Task: estimate the ML-DFT-HSE06 result for Rb4US5 (space group P-4).
Answer: estimated Eg (direct) 2.1 eV

Task: estimate the ML-DFT-r2SCAN result for LaInSb2Se6 (space group Pmn21).
Answer: estimated Eg (direct) 1.2 eV

Q: What does ML-DFT-HSE06 give for Ca6MgZnIrRuO12 (space group P21/c)?
A: The estimated Eg (direct) is 1.5 eV.

Q: What does ML-DFT-r2SCAN give for CsYLu2O5 (space group P21/m)?
A: The estimated Eg (direct) is 3.7 eV.

Task: estimate the ML-DFT-HSE06 result for NaEuIrH6 (space group C2/m).
Answer: estimated Eg (direct) 1.7 eV

Task: estimate the ML-r2SCAN+U+rVV10 result for Li10MnFe14IO25 (space group Pm).
Answer: estimated Eg (direct) 1.0 eV

Task: estimate the ML-DFT-r2SCAN result for CuHfO3 (space group P-1).
Answer: estimated Eg (direct) 1.3 eV

Task: estimate the ML-DFT-HSE06 result for Zr4MgO8 (space group P-1).
Answer: estimated Eg (direct) 1.4 eV

Task: estimate the ML-DFT-r2SCAN result for MgZn2(SbO4)2 (space group P21212).
Answer: estimated Eg (direct) 2.1 eV

Q: What does ML-DFT-r2SCAN give for GaVO4 (space group Cmcm)?
A: The estimated Eg (direct) is 3.7 eV.

Task: estimate the ML-r2SCAN+rVV10 result for BaYAgS3 (space group F222).
Answer: estimated Eg (direct) 1.8 eV

Q: What does ML-DFT-r2SCAN give for Na2Al3ZnF13 (space group R-3m)?
A: The estimated Eg (direct) is 7.2 eV.